At the ML-r²SCAN level, Sr3Ge3Se2S4 [P1] shows a B_0 of 35.9 GPa.

According to ML-r²SCAN, Co3Mn2Dy [P63mc] has a B_0 of 114 GPa.